Rough figures, taken from calculations and perturbed at random

| Crystal | Space group | System | Theory | Remark | Result |
|---|---|---|---|---|---|
| wurtzite ZnO | - | S on O's site next to a vacancy of O | approximate HSE06 | - | binding energy with pair and constituents neutral 0.16 eV |
| θ-Al2O3 | - | interstitial Ga atom, q = +3 | approximate r2SCAN | - | migration energy (along [0 1 0]) 1.12 eV |
| low quartz (SiO2) | - | complex of magnesium at a silicon site and phosphorus in place of one silicon atom | approximate HSE06 | the host may rearrange around Mg_Si–P_Si(+2); the host may rearrange around Mg_Si–P_Si(+1) | transition level above valence band (+2/+1) 0.58 eV |
| rutile GeO2 | - | S on interstitial sites with charge +2 | approximate r2SCAN | - | migration enthalpy (along [1 1 0]) 2.76 eV |
| HfO2 | Pca21 | nearest-neighbor pair of a H_i interstitial and a nitrogen atom occupying an oxygen site | approximate HSE06 | - | binding energy (positive if they attract) (between neutral defects) 4.7 eV |
| beta-Ga2O3 | - | nearest-neighbor pair of a N atom occupying an O site and substitutional Li on the Ga sublattice | approximate HSE06 | - | binding energy with pair and constituents neutral 2.53 eV |
| 4H-SiC | - | F substituting for C | approximate HSE06 | - | transition level above valence band (0/-1) 2.82 eV |
| hexagonal GaN | - | C substituting for Ga paired with the B-on-Ga substitution at nearest-neighbour distance | approximate HSE06 | - | association energy for B_Ga(0) + C_Ga(+2) → B_Ga–C_Ga(+2) 0.81 eV |
| monoclinic ZrO2 | - | Cl on O's site next to interstitial O | approximate HSE06 | Cl_O–O_i(+3) has rearranged away from the named sites | energy lowering upon pairing, Cl_O(+1) + O_i(+2) → Cl_O–O_i(+3) 0.84 eV |
| InGaZnO4 | P2/m | Si_Ga-Si_Ga pair, an ordered alloy | approximate HSE06 | - | charge-neutral pair binding energy 0.05 eV |
| BN | F-43m | C-on-N substitution in the first coordination shell of Be at a site normally held by B | approximate HSE06 | - | ε(0/-1) referenced to the valence band edge 1.51 eV |
| diamond cubic Si | - | Bi_Si-H_i pair | approximate HSE06 | - | binding energy (positive if they attract) (Fermi level at mid-gap) 0.8 eV |
| bixbyite In2O3 | - | H_i interstitial beside the O vacancy | approximate HSE06 | - | binding energy when E_F lies at mid-gap -0.92 eV |
| bulk 2H-MoS2 | - | H interstitial adjacent to the W-on-Mo substitution | approximate HSE06 | - | pair binding energy for a Fermi level at mid-gap 0.55 eV |
| hexagonal La2O3 | - | Si on the La sublattice next to one Hf atom in place of a host La atom | approximate HSE06 | the host may rearrange around Hf_La–Si_La(0); a level of Hf_La(0) may be missing | neutral binding energy 1.4 eV |
| AlAs | F-43m | interstitial Ag diffusion, zinc-blende, charge +1 | approximate HSE06 | - | migration energy (in all three dimensions) 0.26 eV |
| Ge | - | Ru(i) [0], diamond-cubic, unpaired electrons: 2 | approximate r2SCAN | - | long-range migration barrier (in all three dimensions) 0.28 eV |
| zinc-blende GaP | F-43m | one O atom in place of a host P atom with a vacancy on the Ga sublattice as its nearest neighbour | approximate HSE06 | v_Ga can rearrange into a lower defect | reaction energy gain for O_P(+1) + v_Ga(-1) → O_P–v_Ga(0) 1.84 eV |
| AlN | P63mc | Mg interstitial, q = +2, wurtzite | approximate r2SCAN | - | migration barrier (within the (0 0 1) plane) 1.72 eV |